Neural-network predictions for known or invented materials (not simulated directly):

ML-r2SCAN+rVV10 with HSE06 band edges run on Fm-3m TaC(100) on Pnnm InS(010) (remark: this method failed a lab check) finished: Φ_Bn = 0.7 eV
ML-r2SCAN+U+rVV10 run on Bi6GaO8 (Immm) finished: estimated VBM–CBM gap = 0.0 eV
ML-r2SCAN+rVV10 with HSE06 band edges run on α-GaF3(01-12) covered by cubic GaP(110) finished: valence band offset E_v(GaP) − E_v(GaF3) = 5.7 eV
ML-GGA-PBEsol run on Hf4Sn2Si4SbTe (Amm2) finished: heat of formation = -0.6 eV atom⁻¹
ML-r2SCAN+rVV10 run on a-Ge0.32Sb0.06Te0.42Se0.2 (remark: a learned potential made the glass) finished: Young's modulus of elasticity = 22 GPa
ML-DD-RSH-CAM with spin-orbit coupling run on La(SeO3)F (P21/m) finished: estimated VBM–CBM gap = 7.7 eV
ML-r2SCAN+rVV10 run on LiTeS (R3m) finished: intraband plasma frequency = 4.6 eV
ML-r2SCAN meta-GGA run on HfSc3C2(0001) surface (P-3m1) finished: workfunction = 4.0 eV
ML-r2SCAN meta-GGA run on PuNp2Sn3Cl18 (R-3) finished: r2SCAN electronic dielectric constant = 4.3
ML-HSE06 hybrid DFT run on CaHfZnO4 (P2/c), oxygen monovacancy (remark: further charges may be stable) finished: ε(+1/0) − E_v = 3.2 eV
ML-r2SCAN+D3 run on a-Ge0.27Sb0.18Se0.55 (remark: a learned potential made the glass) finished: formation energy = -0.1 eV atom⁻¹
ML-r2SCAN meta-GGA run on amorphous hafnium aluminum oxynitride (Al/(Hf+Al) = 0.09, N/(N+O) = 0.28) (remark: a learned potential made the glass) finished: dielectric constant κ (static) = 22